ML-r2SCAN with HSE06 band edges predicts that a S substitutional on O (SO) in BaZnO<sub>2</sub> (space group P3<sub>1</sub>21) (remark: further charges may be stable) has an ε(0/-) − E<sub>v</sub> of 4.19 eV.
ML-r2SCAN+rVV10 with HSE06 band edges predicts that a C substitutional on Sb (CSb) in ordered Ga<sub>0.5</sub>Al<sub>0.5</sub>Sb (space group I-42d) (remark: further charges may be stable) has an ε(0/-) − E<sub>v</sub> of 0.01 eV.